Machine-learning estimates, not calculations

Cl on S's site next to Mg on Mo's site in 2H-MoS2 (P63/mmc) was studied in ML-estimated HSE06 (remark: shallow levels aren't counted), where its transition level below conduction band (-1/-2) equals 0.54 eV.

The F-vacancy pair (F_{i}–Va_{C}) in 3C-carborundum was studied in ML-estimated HSE06, where its binding energy (positive if they attract) (v_C(+1) + F_i(-1) → v_C–F_i(0)) equals 2.36 eV.

The C-K pair (C_{i}–K_{Be}) in α-beryllium monoxide was studied in estimated HSE06, where its binding energy (positive if they attract) (between neutral defects) equals 4.32 eV.

Within ML-HSE06, P on O's site next to interstitial Fe in beta-Ga2O3 (C2/m) is found to have a binding energy (positive if they attract) (between neutral defects) of 1.91 eV.